Within ML-DFT-r2SCAN, HfNi2Si2/ZnTe(001) is found to have an interface energy of 1.18 J/m².
WSi2/4H-SiC(000-1) was studied in ML-DFT-r2SCAN, where its interface energy equals 2.47 J/m².
Within ML-DFT-r2SCAN, MoNi3 on β-Ga2O3(001) is found to have an interface energy of 2.09 J/m².
Within ML-DFT-r2SCAN, YRh2/ZnO(10-10) is found to have an interface energy of -1.49 J/m².
Ru/BeTe(110) was studied in ML-DFT-r2SCAN, where its interface energy equals 1.72 J/m².
PdSn4/ZnO(0001) was studied in ML-DFT-r2SCAN, where its interface energy equals 0.85 J/m².
HfAl3/6H-SiC(000-1) was studied in ML-DFT-r2SCAN, where its interface energy equals 1.82 J/m².
Within ML-DFT-r2SCAN, ZrRu2/AlGaSb2(001) is found to have an interface energy of 0.46 J/m².